Machine-learning estimates, not calculations

- Mo<sub>5</sub>Si<sub>3</sub> (100) (I4/mcm)/Ta<sub>2</sub>C (10-10) (P-3m1) interface: ML-predicted r2SCAN+rVV10 work per unit area to separate the interface into two free surfaces 5.6 J m⁻²
- WC (10-10) (P-6m2)/Cd (10-11) (P6<sub>3</sub>/mmc) interface: ML-predicted r2SCAN+rVV10 work per unit area to separate the interface into two free surfaces 1.8 J m⁻²